{"compound": "BiCa6Cu6P5", "space_group": "No. 189", "system": "Cu(Ca), defect formation energy minimized over growth conditions", "method": "ML-r²SCAN+rVV10 with HSE06 band edges", "remark": "further charges may be stable", "formation energy at the VBM for charge state 0 [eV]": 1.39}